YIG (YIG) / ML-HSE06, on the structure from r2SCAN / ε_inf 4.64
TlAcS₂ (#166) / ML-r2SCAN and r2SCAN+rVV10 / ε_inf 5.98
CuAuY₂O₄ (#60) / ML-DFT (r2SCAN) / high-frequency dielectric constant ε∞ (r2SCAN) 5.25
Ca₃Hf₂O₇ (#139) / ML-hybrid DFT (HSE06) / ε_inf 3.68
BiAuO2 (P63/mmc) / ML-DFT (r2SCAN) / high-frequency dielectric constant ε∞ (r2SCAN) 6.48
KBa2AcF8 (I-4m2) / ML-DFT (r2SCAN) / high-frequency dielectric constant ε∞ (r2SCAN) 2.22
Li2In2CrSbO8 (Cm) / ML-HSE06, on the structure from r2SCAN+U / ε_inf 3.71
LiZnF₃ (#15) / ML-hybrid DFT (HSE06) / ε_inf 2.11